Machine-learning estimates, not calculations

Crystal & Space group & Case & Theory & Remark & Result \\
\hline
monoclinic zirconium(IV) oxide & P21/c & defect pair of a Sr-on-Zr substitution and vanadium in an interstitial position & ML-predicted HSE06 & - & binding energy for neutral defects (energy cost of separating the pair) 5.9 eV \\
wurtzite AlN & P63mc & Y on Al's site next to interstitial C & estimated HSE06 & shallow levels aren't counted & transition level above valence band (0/-1) 3.48 eV \\
monoclinic HfO2 & P21/c & Ti at a site normally held by Hf with the Nb-on-Hf substitution as its nearest neighbour & ML-predicted HSE06 & shallow levels aren't counted & thermodynamic charge transition level (0/-1) from the valence band 4 eV \\
beta-Ga2O3 & C2/m & interstitial Ga next to interstitial vanadium (V, which isn't a vacancy) & ML-predicted HSE06 & shallow levels aren't counted & transition level above valence band (+3/+2) 3.3 eV \\
diamond-cubic Ge & - & In_Ge-Ni_i pair & ML-predicted HSE06 & - & binding energy for all-neutral constituents 0.39 eV \\
indium gallium zinc oxide (InGaZnO4) & P2/m & defect pair of Sb replacing Ga and vanadium in an interstitial position, long-range-ordered alloy & ML-HSE06 & - & binding energy of the complex (isolated defects minus complex) for (Sb_Ga-vanadium_i)^+5 formed from Sb_Ga^+2 + vanadium_i^+3 -1.8 eV \\
bixbyite In2O3 & Ia-3 & 1NN complex of C occupying one In site with one Cl atom in place of a host O atom & estimated HSE06 & - & stabilization energy of the pair in C_In(+1) + Cl_O(+1) + 2 e⁻ → C_In–Cl_O(0) 0.87 eV \\
4H-SiC & P63mc & Sc substituting for Si as a nearest neighbour of a single Te atom replacing Si & estimated HSE06 & shallow levels aren't counted & 0/-1 level relative to the VBM 2.71 eV \\